Neural-network predictions for materials that may not exist (not calculations):

When a (1 0 0)-oriented surface of tetragonal CoCu2Al7 (#128) is calculated with ML-r2SCAN, the electron work function is 4.30 eV.
We ran ML-r2SCAN on a (0 0 1)-oriented surface of tetragonal MgPdAs (#139) and found that its electron work function is 3.65 eV.
When a (10-10)-oriented surface of hexagonal HfSi2 (#180) is calculated with ML-r2SCAN, the electron work function is 3.66 eV.
When a (0001)-oriented surface of hexagonal NbZn (#194) is calculated with ML-r2SCAN, the electron work function is 4.18 eV.